| compound | symmetry | theory | work function φ [eV] |
|---|---|---|---|
| Ho6Ni2Sn(011) surface | Immm | ML-r2SCAN | 3.45 |